Estimates, from a fitted model

Columns: ML-estimated band gap E_g [electron volts]; ML-estimated energy of formation [eV per atom]
MgCd₄Se₄.₅Te₀.₅ is 1.97 -0.83
ZrCsTlSe₃ is 1.28 -1.29
Ge₀.₉₇Sn₀.₀₃Te is 0.64 -0.22
WBi₂ZnO₇ is 3.01 -1.73
AlP₀.₉₆Ge₀.₀₄ is 2.37 -0.76
Ba2Pr4TiSi3O16 is 3.77 -3.49
Al₃Li₃Ba₆H₂O₁₃ is 5.46 -2.89
Ba₇Si₅Se₁₅ is 3.08 -1.60